Properties predicted by machine learning (not calculations)

RuBa2OF6 in Cc, no. 9 was studied in ML-DFT (r2SCAN), where its highest phonon frequency equals 892 cm-1.

CsRb2Gd4Ag5S10 in C2/m was studied in ML-DFT (r2SCAN), where its highest phonon frequency equals 314 cm-1.

Within ML-DFT (r2SCAN), Zr2Ag4Si3O12 in R-3c, no. 167 is found to have a highest phonon frequency of 1087 cm-1.

Pt3Ta in Pmmn, no. 59 was studied in ML-DFT (r2SCAN), where its highest phonon frequency equals 191 cm-1.

Within ML-DFT (r2SCAN), Sn2Te2P6Ir5 in Pnnm, no. 58 is found to have a highest phonon frequency of 452 cm-1.

Within ML-DFT (r2SCAN), Cu7Mn in Fm-3m, no. 225 is found to have a highest phonon frequency of 262 cm-1.

C11H11NO5Zn in P-1, no. 2 was studied in ML-DFT (r2SCAN), where its highest phonon frequency equals 3386 cm-1.

cesium fluorosilicate in Fm-3m, no. 225 was studied in ML-DFT (r2SCAN), where its highest phonon frequency equals 782 cm-1.

Within ML-DFT (r2SCAN), ScY7O12 in I212121 is found to have a highest phonon frequency of 637 cm-1.

Within ML-DFT (r2SCAN), CaSi2MnO6 in Amm2, no. 38 is found to have a highest phonon frequency of 1123 cm-1.

BaSrAl2Ga2Si2O12 in R3 was studied in ML-DFT (r2SCAN), where its highest phonon frequency equals 1050 cm-1.

MnZnGeO4 in Pnma, no. 62 was studied in ML-r2SCAN+U, where its highest phonon frequency equals 821 cm-1.

KIn3Cr2O14H6 in R-3m, no. 166 was studied in ML-DFT (r2SCAN), where its highest phonon frequency equals 3684 cm-1.

Lu5O10Te2Cl3 in C2/m, no. 12 was studied in ML-DFT (r2SCAN), where its highest phonon frequency equals 863 cm-1.

Within ML-DFT (r2SCAN), ZnCdO2 in P3m1, no. 156 is found to have a highest phonon frequency of 560 cm-1.

RhTiZnO4 in Imma, no. 74 was studied in ML-r2SCAN+U, where its highest phonon frequency equals 677 cm-1.

Within ML-r2SCAN+rVV10, SnCdAg2O4 in Pmn2_1, no. 31 is found to have a highest phonon frequency of 648 cm-1.

TmPSe2S2 in P-1, no. 2 was studied in ML-r2SCAN+rVV10, where its highest phonon frequency equals 589 cm-1.

lithium magnesium borate in P2_1/c, no. 14 was studied in ML-DFT (r2SCAN), where its highest phonon frequency equals 1475 cm-1.

Ba4PtO6 in R-3c was studied in ML-DFT (r2SCAN), where its highest phonon frequency equals 532 cm-1.

Within ML-r2SCAN+rVV10, PdRb6S4 in P6_3mc, no. 186 is found to have a highest phonon frequency of 278 cm-1.

Within ML-DFT (r2SCAN), MgNdSi2 in I4_1/amd, no. 141 is found to have a highest phonon frequency of 439 cm-1.

Within ML-DFT (r2SCAN), WNi5Rh2 in I41/a is found to have a highest phonon frequency of 286 cm-1.

Within ML-DFT (r2SCAN), Sc2CdS4 in Fd-3m, no. 227 is found to have a highest phonon frequency of 388 cm-1.